* crystalline V3Tl/a-HfO2 interface, interfacial oxygen 2 nm⁻²: ML-DFT-r2SCAN (remark: a learned potential made the glass) rigid work of separation 2.81 J/m2
* LaMg3In32BiP34 [No. 194]: ML-DFT-HSE06 estimated band gap 0.92 eV
* amorphous Al64La24Ga12 oxide: ML-r²SCAN+rVV10 (remark: a learned potential made the glass) formation energy -3.24 eV/atom
* Mo2B/c-BN(110) interface: ML-r²SCAN with HSE06 band edges (remark: this method failed a lab check) n-type Schottky barrier height 2.95 eV
* Ti5WO13 [No. 159], tungsten–titanium anti-site defect pair, charge: 0: ML-DFT-r2SCAN energy required to interchange two atoms on nearby lattice sites 0.45 eV
* Ba4SrSn5S15 [No. 123]: ML-DFT-HSE06 ion-clamped dielectric constant 6.20
* Hf2MgCuSnIrRu2 [No. 115]: ML-DFT-r2SCAN bare plasma frequency ωpl 3.64 eV
* Re(0001) deposited on SiC(110) (zinc blende structure): ML-r²SCAN+rVV10 with HSE06 band edges n-type Schottky barrier height 0.61 eV
* SrCa2GeO2 [No. 176]: ML-DFT-r2SCAN bare plasma frequency ωpl 1.64 eV
* monoclinic Y2MoO6, yttrium–molybdenum anti-site defect pair, charge: 0: ML-DFT-r2SCAN energy required to interchange two atoms on nearby lattice sites 2.73 eV
* La20Ga25Co6Au4 [No. 10]: ML-DFT-r2SCAN modulus of rigidity 35.7 GPa
* Ba2Ti5O9 [No. 123]: ML-DFT-r2SCAN ΔEf -3.17 eV/atom
* junction between Al0.8125Ga0.1875As0.75P0.25 and MgSe0.8125Te0.1875, (001) orientation, at the in-plane lattice constant of In0.8125Al0.1875As: ML-HSE06+SOC (remark: this method failed a lab check) valence band offset (Al0.8125Ga0.1875As0.75P0.25 relative to MgSe0.8125Te0.1875) 1.14 eV
* Os(0001) on SiC(110) (zinc blende structure): ML-r²SCAN+rVV10 (remark: this method failed a lab check) interfacial cleavage energy 4.00 J/m2
* TiGeO3 [R-3], (01-12) surface, from the bulk band edges: ML-DFT-HSE06 ionization energy 5.38 eV
* Th2MgIr4Sn3 [No. 99]: ML-DFT-r2SCAN bulk elastic modulus 137 GPa